amorphous Ge<sub>41</sub>Sb<sub>17</sub>Se<sub>23</sub>Te<sub>19</sub> by ML-r2SCAN+rVV10 (remark: a learned potential made the glass) → density 5.3 g/cm³
amorphous Ge<sub>54</sub>Se<sub>39</sub>Te<sub>7</sub> by ML-r2SCAN+rVV10 (remark: a learned potential made the glass) → density 4.9 g/cm³
amorphous As<sub>43</sub>S<sub>51</sub>Fe<sub>6</sub> by ML-r2SCAN+rVV10 (remark: a learned potential made the glass) → density 3.4 g/cm³
Co<sub>52</sub>B<sub>33</sub>Hf<sub>15</sub> glass by ML-DFT (r2SCAN) (remark: a learned potential made the glass) → density 9.8 g/cm³